Here we consider Mg0.1Cd2.9As2, which has an ML-estimated shear modulus of 18.3 GPa.